ML estimates (not simulated directly).

[ML-r2SCAN+rVV10 with HSE06 band edges] monolayer WS2 on Ti3C2Cl2 (remark: this method failed a lab check): electron barrier = 0.83 eV